Q: What does ML-r²SCAN+rVV10 give for an As2Te3(001)/LiO(0001) stack (remark: this method failed a lab check)?
A: The work of separation is 0.41 J/m².

Task: estimate the ML-r²SCAN+rVV10 result for Pbcn CaB2O4(001) on Aem2 Bi2TeO5(100) (remark: this method failed a lab check).
Answer: work of separation 0.47 J/m²

Q: What does ML-r²SCAN+rVV10 give for a SrRuO3(100)/Ca4Sb2O(001) stack (remark: this method failed a lab check)?
A: The work of separation is 1.55 J/m².

Task: estimate the ML-r²SCAN+rVV10 result for a CuAlSe2(110)/As2Se3(010) stack (remark: this method failed a lab check).
Answer: work of separation 0.31 J/m²

Task: estimate the ML-r²SCAN+rVV10 result for a V5Si3(101)/CaMg2Sb2(0001) stack (remark: this method failed a lab check).
Answer: work of separation 1.79 J/m²

Q: What does ML-r²SCAN+rVV10 give for a NaBr(100)/Cu(110) stack, fit 3 (remark: this method failed a lab check)?
A: The work of separation is 0.67 J/m².

Task: estimate the ML-r²SCAN+rVV10 result for a SiTe2(01-11)/RuSi(110) stack (remark: this method failed a lab check).
Answer: work of separation 1.75 J/m²

Task: estimate the ML-r²SCAN+rVV10 result for a HfSi(210)/Sr(10-11) stack (remark: this method failed a lab check).
Answer: work of separation 1.65 J/m²